Estimated by a model fitted to DFT

## cubic GaN(100) with a ScS(100) overlayer
ML-r2SCAN+rVV10 results
remark: this method failed a lab check: work of separation
work of separation: 3.2 J/m²

## BaAg2(112) with a NbRu(101) overlayer
ML-r2SCAN+rVV10 results
work of separation: 2.2 J/m²

## AlN(11-20) with a TiH2(101) overlayer
ML-r2SCAN+rVV10 results
remark: this method failed a lab check: work of separation
work of separation: 1.7 J/m²

## LaS(100) with a TiC(100) overlayer
ML-r2SCAN+rVV10 results
work of separation: 1.5 J/m²

## ZnAl2Se4(100) with a Mo2B(101) overlayer
ML-r2SCAN+rVV10 results
remark: this method failed a lab check: work of separation
work of separation: 1.6 J/m²

## V(110) on W-ended WC(0001) (tungsten carbide structure)
ML-r2SCAN+rVV10 results
remark: this method has passed no lab check, and failed one on pairs that react
work of separation: 6.1 J/m²

## hexagonal CdSe(10-10) with a Ca2Ta2O7(100) overlayer
ML-r2SCAN+rVV10 results
work of separation: 0.7 J/m²

## TaSi2(0001) with a TmTl(111) overlayer
ML-r2SCAN+rVV10 results
work of separation: 2.5 J/m²